Properties predicted by machine learning (not first-principles results)

PbZr0.75Ti0.25O3/Ba0.5Ca0.5ZrO3 heterojunction on a (001) BaSnO3 substrate by an ML model of a dielectric-dependent hybrid with spin–orbit coupling (remark: this method failed a lab check) -> VBM of PbZr0.75Ti0.25O3 relative to Ba0.5Ca0.5ZrO3 1.23 eV